This document contains no calculations or measurements, only machine-learned estimates of what each named method would give. Some random noise has been added.

The ML-estimated HSE06 value of the binding energy (energy released when two neutral defects form a neutral pair) for zinc-blende ZnS with the P-on-S substitution sitting right next to the N interstitial is about 2.7 eV.
When an interface holding an amount of H equivalent to 1/3 ML between K(110) and Ta2C(01-11) (anti-CdI2 structure) (remark: not checked against measurements) is treated with ML-estimated r2SCAN, the work of separation (relaxed, with the impurity staying on whichever surface gives the lower energy) is 0.8 J/m2.
[ML-estimated r2SCAN+rVV10] The work of adhesion (energy per area to part the interface into relaxed surfaces, leaving the impurity where the energy is lower) for the Sb(0001)/PdCoO2(01-12) (delafossite structure) junction incorporating B at 1.25 monolayer coverage (remark: this method has passed no lab check, and failed one on pairs that react) is 0.5 J/m2.
The value we adopt for the ML-estimated r2SCAN+rVV10 relaxed separation work of the Rh(111)/Pt-ended PtCoO2(0001) (delafossite structure) junction incorporating 6.3 C atoms per square nanometre (remark: this method has passed no lab check, and failed one on pairs that react) is 4.96 J/m².
Method: ML-estimated HSE06; property: binding energy; structure: the 1NN complex of one Ta atom adsorbed on the sheet with one P atom in place of a host Se atom in monolayer WSe2 (remark: all defects neutral); value: 2.17 eV.
System: the Ru(0001)/rutile-type TiO2(110) interface with 5.2 atoms of P per square nanometre (remark: this method failed a lab check: a work of adhesion's change between two substrates); functional: ML-estimated r2SCAN+rVV10; relaxed work of separation (cost per unit area of detaching the film, with the impurity on the more favourable face): about 1.00 J/m2.
For a system consisting of Ti-ended Ti5Si3(10-11) (Mn5Si3 structure) covered first with H at 0.88 monolayer coverage and then with Ag(111) (remark: not checked against measurements), the ML-estimated r2SCAN work of separation is 1.0 J/m2.
With the ML-estimated HSE06 functional, the pair dissociation energy (energy needed to split the neutral pair into isolated neutral defects) for Sr on the Si sublattice adjacent to a single Sb atom replacing C in 3C-SiC works out to 1.88 eV.
ML-estimated HSE06 puts the pair binding strength (energy by which the neutral pair lies below its separate neutral constituents) for a single Na atom replacing Zr in the first coordination shell of a single N atom replacing O in monoclinic ZrO2 at about 1.19 eV.
